Estimates, from a fitted model

# ML-estimated lattice part of the thermal conductivity [W/(m K)]; ML-estimated formation enthalpy [eV atom⁻¹]
ErPdSb is 5.0 -1.19
CuGa0.52In0.48S2 is 6.2 -0.68
La₀.₀₂Ti₀.₀₂Ge₀.₉₉Te₀.₉₈ is 1.4 -0.23
PbAs4Te7 is 0.65 -0.10
TaCoBi is 3.9 -0.01
SrCaNiP₄ is 3.3 -0.89
P6̄2m TiRuB is 24 -0.78
CsLaCd₅GeSe₉ is 0.71 -0.94